Estimated by a model fitted to DFT

ordered In0.5Ga0.5As (P-4m2, no. 115), interstitial Co (Co_i) diffusion, ordered zinc-blende, net charge 0 by ML-predicted DFT (r2SCAN) -> migration barrier 0.29 eV
anatase (titanium dioxide), Ca-for-Ti substitution next to a N-for-O substitution (Ca_Ti–N_O) by ML-predicted hybrid DFT (HSE06) (remark: shallow levels aren't counted) -> (0/-3) defect level below the bottom of the conduction band 1.2 eV
zinc-blende InP (F-43m), Cl on P's site next to interstitial K by ML-hybrid DFT (HSE06) -> binding energy Eb for Fermi level in the middle of the gap (> 0 is attractive) -0.62 eV
monoclinic zirconia (P21/c, no. 14), Ge-for-Zr substitution next to a Si-for-Zr substitution (Ge_Zr–Si_Zr) by ML-hybrid DFT (HSE06) (remark: shallow levels aren't counted) -> (+1/0) defect level above the top of the valence band 0.81 eV